Surrogate-model predictions

GaSb [F-43m], W migration by the vacancy mechanism, zinc-blende, on Ga's site, paired with a vacancy of Ga, charge 0 by surrogate r²SCAN -> migration barrier 1.93 eV